Approximate values: calculated results with some random noise added.

Within approximate dielectric-dependent hybrid + SOC, the valence band offset Ev(LaAlO3) − Ev(Na0.5Ag0.5TaO3) for LaAlO3/NaxAg1−xTaO3 (x = 0.5) (substrate: LaAlO3(001)) comes to -0.89 eV.
Within approximate HSE06 + SOC, the valence band offset Ev(Al0.3125Ga0.6875As0.4375Sb0.5625) − Ev(In0.6875Al0.3125As) for Al0.3125Ga0.6875As0.4375Sb0.5625/InxAl1−xAs (x = 0.6875) (substrate: InP(001)) comes to about 0.2 eV.
Density functional theory with approximate HSE06 + SOC puts the valence band offset Ev(In0.25Al0.75As0.4375P0.5625) − Ev(Al0.875Ga0.125As) for In0.25Al0.75As0.4375P0.5625/Al0.875Ga0.125As on GaAs(001) at -0.23 eV.
In this work, the valence band offset Ev(InP0.625Sb0.375) − Ev(GaSb) for InP1−xSbx (x = 0.375)/GaSb (substrate: GaSb(001)) at the approximate HSE06 + SOC level is -0.23 eV.
The table lists the approximate dielectric-dependent hybrid + SOC valence band offset Ev(SrSnO3) − Ev(Sr0.5Ca0.5HfO3) for SrSnO3/Sr0.5Ca0.5HfO3 on SrSnO3(001) as -0.03 eV.
The value we adopt for the approximate dielectric-dependent hybrid + SOC valence band offset Ev(PbHfO3) − Ev(KTaO3) of PbHfO3/KTaO3 (substrate: BiSc0.25In0.75O3(001)) is 0.83 eV.
Applied to Sr0.5Pb0.5Hf0.25Ge0.75O3/YAlxIn1−xO3 (x = 0.75) (substrate: Sr0.5Pb0.5Hf0.25Ge0.75O3(001)), approximate dielectric-dependent hybrid + SOC gives the valence band offset Ev(Sr0.5Pb0.5Hf0.25Ge0.75O3) − Ev(YAl0.75In0.25O3) as 0.85 eV.
The valence band offset Ev(In0.6875Ga0.3125As0.375P0.625) − Ev(InP) obtained with approximate HSE06 + SOC for In0.6875Ga0.3125As0.375P0.625/InP (substrate: InP(001)) is 0.4 eV.
The approximate HSE06 + SOC functional places the valence band offset Ev(In0.125Ga0.875P) − Ev(Al0.25Ga0.75As0.0625P0.9375) for InxGa1−xP (x = 0.125)/Al0.25Ga0.75As0.0625P0.9375 (substrate: GaP(001)) at about 0.30 eV.
Approximate HSE06 + SOC predicts the valence band offset Ev(ZnSe0.4375Te0.5625) − Ev(CdS0.9375Te0.0625) for ZnSe1−xTex (x = 0.5625)/CdS1−xTex (x = 0.0625) (substrate: InP(001)) to be about 0.85 eV.
The valence band offset Ev(Al0.375Ga0.625N) − Ev(In0.0625Ga0.9375N) for AlxGa1−xN (x = 0.375)/InxGa1−xN (x = 0.0625) (substrate: GaN(0001)) (remark: this method failed a lab check: barrier for holes), according to approximate HSE06 + SOC, is about -0.01 eV.
With approximate HSE06 + SOC, the valence band offset Ev(Al0.75Ga0.25Sb) − Ev(In0.5625Al0.4375Sb) for Al0.75Ga0.25Sb/In0.5625Al0.4375Sb on InAs0.625Sb0.375(001) is -0.2 eV.
Method: approximate HSE06 + SOC; property: valence band offset Ev(Al0.5625Ga0.4375As0.1875P0.8125) − Ev(Al0.3125Ga0.6875As0.25P0.75); structure: Al0.5625Ga0.4375As0.1875P0.8125/Al0.3125Ga0.6875As0.25P0.75 (substrate: GaP(001)); value: -0.06 eV.
